# Surrogate-model predictions for possibly hypothetical materials (not simulated directly)

| compound | space group | method | second-order elastic constant C12 [GPa] |
|---|---|---|---|
| HoNiCuIn | F-43m | ML-r2SCAN meta-GGA | 85 |
| Y3Ag3TeSe8 | R-3m | ML-r2SCAN meta-GGA | 41 |
| MgTh5Te6 | C2/m | ML-r2SCAN+rVV10 | 46 |
| ZnSe2O5 | C2/c | ML-r2SCAN+rVV10 | 35 |